## BaZr4(VO4)6 (R-3)
ML-r2SCAN results
strongest infrared line's intensity: 13139 km/mol

## Au₂B₄In₆P₃Sb (F222)
ML-r2SCAN results
strongest infrared line's intensity: 1407 km/mol

## Ag₇LaMoO₁₉V₂ (P1)
ML-r2SCAN and PBEsol+U results
strongest infrared line's intensity: 4172 km/mol

## CrO₄Ta (C2/m)
ML-r2SCAN+U and HSE06 results
strongest infrared line's intensity: 1680 km/mol

## BaMgOTe (P6₃mc)
ML-r2SCAN+rVV10 and r2SCAN results
strongest infrared line's intensity: 841 km/mol

## MgO₆Sr₂Te (I2₁3)
ML-r2SCAN+U results
strongest infrared line's intensity: 1239 km/mol

## N₂SeZr₂ (P6₃/mmc)
ML-r2SCAN results
strongest infrared line's intensity: 5415 km/mol

## NiP₄O₁₁ (nickel ultraphosphate) (P1̄)
ML-PBEsol+U results
strongest infrared line's intensity: 1950 km/mol

## ZnIn2O2Se2 (P1)
ML-r2SCAN+rVV10 and r2SCAN results
strongest infrared line's intensity: 672 km/mol

## CaSn3Se4 (Pm)
ML-r2SCAN+rVV10 and r2SCAN results
strongest infrared line's intensity: 931 km/mol

## BaCaO₃Pd (Imm2)
ML-r2SCAN results
strongest infrared line's intensity: 1049 km/mol

## La₂S₂Se (Cmc2₁)
ML-r2SCAN+rVV10 and r2SCAN results
strongest infrared line's intensity: 579 km/mol